Approximate values from a learned model for real and hypothetical materials:

Q: What does ML-r²SCAN give for LaNi6Zn6 (Immm) (remark: probably metallic, and in good metals electrons carry most of the heat)?
A: The minimum lattice thermal conductivity is 0.94 W/(m K).